Estimates, from a fitted model

# ML-estimated melting temperature T_m [K]; ML-estimated Young modulus [GPa]; ML-estimated thermal conductivity [W/(m K)]; ML-estimated bulk modulus [gigapascals]; ML-estimated Debye temperature [kelvins]
Dy4Gd2S13Sn2 | 1629 93 1.0 80 289
Gd2Hf2Lu2O13Yb2 | 2557 205 2.7 150 393
Br7Cs5 | 724 13.5 0.52 11 112
I6K2Pd | 625 13.4 0.69 14 110
BrNaO2 | 578 32.4 1.7 25 236
CdRb | 518 10.1 9 9 105
CsF6K2Sc | 1233 44.1 1.3 34 289
Sr3As2 | 1797 50 1.5 39 228
CdI5Nd | 791 21.5 0.45 16 119
Rb2S4SiZn | 1116 27.1 0.9 22 205
orthorhombic CrLa (space group Cmcm) | 1141 44.3 4.1 45 176
F5Sb | 374 34.3 2.6 14 234
CdLu | 1484 86 31 68 210
Te0.99Se0.01 | 695 42.7 1.7 19 152
LaPd2 | 1627 99 22 110 218
monoclinic C3H5Cl2OBr (space group P2_1/c) | 303 11.3 1.2 9 193
Nd2Sn9Ti15 | 1859 144 4.1 100 340
AlLiP2S6 | 867 39.5 2.0 27 275
Ce3Sc11 | 1398 62 7.5 47 249
Ti1.015Se0.01S1.99 | 1427 68 5.6 45 329
K0.28Cs0.72Cl | 893 22.9 0.79 18 171
Li6Te3WS2 | 1079 36.3 1.4 24 206
Nd0.01Gd2.99Ga5O12 | 2042 219 6.3 170 512
Ga2Pb (space group P63/mmc) | 399 41.7 20 46 157
Ba5Nb4Sn3O18 | 1516 109 1.2 80 321
CeSc4 | 1405 62 7.9 48 253
Cl3In | 681 20.0 1.7 13 166
cubic Mg0.9Zn0.1Te (space group F-43m) | 1373 34.9 3.9 40 200
Ho5S7 | 2002 100 2.3 90 283
F3S2SbSn2 | 740 34.6 1.2 25 203
GaAs0.97Sb0.03 | 1400 110 21 73 341
Cl2O7Zn2 | 628 49.4 1.7 38 322